Task: estimate the ML-r²SCAN result for trigonal Mg7Ni3Sn3Pd9 (P-3m1, #164).
Answer: predicted energy gap 0.00 eV